# A fitted model's guesses for known or invented materials (not calculations)

formula, symmetry, theory, estimated VBM–CBM gap [eV]
SrCoO3, C222_1, ML-r2SCAN+U, 1.11
CsAgIn2Br8, P-3, ML-r2SCAN+rVV10, 2.28
TlZn8In3Ag4Se16, P-1, ML-DFT (r2SCAN), 0.68
Sc5Co2As, I4/mcm, ML-DFT (r2SCAN), 0.00
Sr2MoRh4As3, P-4m2, ML-DFT (r2SCAN), 0.00
CsRb2GaI4, P2/m, ML-r2SCAN+rVV10, 3.46
TiZn2VCr5, Imm2, ML-DFT (r2SCAN), 0.00
GeBi2O4, C2/m, ML-r2SCAN+rVV10, 0.75
SrNi2S3, P4_12_12, ML-DFT (r2SCAN), 0.62
AsON, I2_12_12_1, ML-r2SCAN+rVV10, 2.91
RbLi2Sc3O6, P-3m1, ML-r2SCAN+rVV10, 4.02
W2Ni3Tc4, C2/m, ML-DFT (r2SCAN), 0.00